Estimated by a model fitted to DFT

Formula & Symmetry & Case & Theory & Result \\
\hline
wurtzite gallium nitride & P63mc, No. 186 & P–O complex (P_N–O_i) & ML-estimated HSE06 & binding energy Eb for EF at the CBM (> 0 is attractive) 0.18 eV \\
monoclinic hafnium oxide & - & Sc–N complex (Sc_Hf–N_i) & ML-estimated HSE06 & binding energy Eb for Sc_Hf^{-} + N_i^{3+} ⇌ (Sc_Hf–N_i)^{2+} (> 0 is attractive) 1.4 eV \\
zinc-blende indium phosphide & F-43m, No. 216 & As–F complex (As_P–F_P) & ML-predicted HSE06 & binding energy Eb for As_P^{0} + F_P^{0} ⇌ (As_P–F_P)^{0} (> 0 is attractive) 0.4 eV \\
alpha-alumina & - & C–F complex (C_O–F_i) & ML-predicted HSE06 & binding energy Eb for C_O^{3+} + F_i^{-} ⇌ (C_O–F_i)^{2+} (> 0 is attractive) 3.34 eV \\
β-silicon nitride & P63/m, No. 176 & Br–Mg complex (Br_N–Mg_Si) & surrogate HSE06 & binding energy Eb for Br_N^{0} + Mg_Si^{2-} ⇌ (Br_N–Mg_Si)^{2-} (> 0 is attractive) 0.77 eV \\
2H-MoS2 & P63/mmc & Be on Mo's site next to Ti on Mo's site & surrogate HSE06 & binding energy Eb for EF at the CBM (> 0 is attractive) -1.54 eV \\
wurtzite AlN & P63mc & Ti on Al's site next to interstitial Mn & ML-HSE06 & binding energy Eb for EF at the VBM (> 0 is attractive) -1.68 eV \\
cubic BAs & F-43m & In on B's site next to a vacancy of B & estimated HSE06 & binding energy Eb for In_B^{0} + V_B^{-} ⇌ (In_B–V_B)^{-} (> 0 is attractive) 0.87 eV \\
zircon-type hafnium silicate & - & Mg–Zn complex (Mg_Hf–Zn_Hf) & estimated HSE06 & binding energy Eb for EF at midgap (> 0 is attractive) -1.21 eV \\
rhombohedral lanthanum aluminate & - & Sr–Ta complex (Sr_La–Ta_La) & ML-HSE06 & binding energy Eb for Sr_La^{0} + Ta_La^{2+} ⇌ (Sr_La–Ta_La)^{2+} (> 0 is attractive) 0.27 eV \\
wurtzite zinc oxide & P63mc, No. 186 & N–S complex (N_O–S_O) & ML-HSE06 & binding energy Eb for N_O^{3+} + S_O^{0} ⇌ (N_O–S_O)^{3+} (> 0 is attractive) 0.7 eV \\
monoclinic IGZO (InGaZnO4) & P2/m, No. 10 & Hf–Sn complex (Hf_In–Sn_Zn), long-range-ordered alloy & ML-HSE06 & binding energy Eb for Hf_In^{+} + Sn_Zn^{2+} ⇌ (Hf_In–Sn_Zn)^{3+} (> 0 is attractive) -0.42 eV \\
HfZrO4 & Pc & Cd on Hf's site next to a vacancy of Zr, an ordered alloy & ML-estimated HSE06 & binding energy Eb for EF at midgap (> 0 is attractive) -0.85 eV \\
bixbyite indium oxide & - & Ca–vacancy complex (Ca_In–V_O) & ML-estimated HSE06 & binding energy Eb for neutral pair from neutral constituents (> 0 is attractive) 2.93 eV \\
orthorhombic disilicon dinitride oxide (Si2N2O) & Cmc21, No. 36 & O–Ni complex (O_N–Ni_i) & ML-predicted HSE06 & binding energy Eb for O_N^{0} + Ni_i^{0} ⇌ (O_N–Ni_i)^{0} (> 0 is attractive) 1.11 eV \\
zinc-blende SiGe & F-43m & Pd on Si's site next to interstitial H, an ordered alloy & ML-estimated HSE06 & binding energy Eb for Pd_Si^{-} + H_i^{-} ⇌ (Pd_Si–H_i)^{2-} (> 0 is attractive) 0.37 eV \\
hexagonal lanthanum oxide & - & Al–Re complex (Al_La–Re_La) & ML-estimated HSE06 & binding energy Eb for Al_La^{0} + Re_La^{4+} ⇌ (Al_La–Re_La)^{4+} (> 0 is attractive) 0.58 eV \\
cubic carbon (C) & Fd-3m, No. 227 & B–Bi complex (B_C–Bi_C) & ML-HSE06 & binding energy Eb for B_C^{-} + Bi_C^{+} ⇌ (B_C–Bi_C)^{0} (> 0 is attractive) 1.38 eV \\
diamond cubic silicon & - & Mg–C complex (Mg_Si–C_i) & surrogate HSE06 & binding energy Eb for neutral pair from neutral constituents (> 0 is attractive) 2.05 eV \\
quartz-type germanium dioxide & - & Si–Li complex (Si_Ge–Li_i) & surrogate HSE06 & binding energy Eb for Si_Ge^{0} + Li_i^{+} ⇌ (Si_Ge–Li_i)^{+} (> 0 is attractive) -0.06 eV \\
4H-silicon carbide & - & As–Au complex (As_Si–Au_C) & ML-predicted HSE06 & binding energy Eb for As_Si^{+} + Au_C^{2-} ⇌ (As_Si–Au_C)^{-} (> 0 is attractive) 1.8 eV \\
rutile titanium dioxide & P42/mnm, No. 136 & Zr–vacancy complex (Zr_Ti–V_Ti) & surrogate HSE06 & binding energy Eb for Zr_Ti^{0} + V_Ti^{4-} ⇌ (Zr_Ti–V_Ti)^{4-} (> 0 is attractive) -0.05 eV \\
rutile tin dioxide & P42/mnm, No. 136 & Mo–Y complex (Mo_Sn–Y_Sn) & ML-estimated HSE06 & binding energy Eb for EF at the CBM (> 0 is attractive) 0.56 eV \\